Approximate values: calculated results with some random noise added.

Density functional theory with approximate HSE06 puts the metastable transition level above valence band (+5/+4) for the C–Hf complex (C_O–Hf_Ga) in monoclinic gallia (remark: C_O–Hf_Ga(+5) may not be converged; the host may rearrange around C_O–Hf_Ga(+5)) at 2.3 eV.
When the Al–F complex (Al_Si–F_i) in 4H-carborundum is treated with approximate HSE06, the metastable transition level above valence band (0/-1) is about 1.9 eV.
If approximate HSE06 is used for the N–Zn complex (N_O–Zn_Sn) in rutile tin(IV) oxide, the resulting metastable transition level above valence band (-1/-2) is about 2.1 eV.
Within approximate r2SCAN, the metastable transition level above valence band (+1/0) for the Ca–vacancy complex (Ca_Ga–V_Ga) in beta-gallia (remark: Ca_Ga–v_Ga(0) can rearrange into a lower defect; Ca_Ga–v_Ga can rearrange into a lower defect) comes to about -1.06 eV.
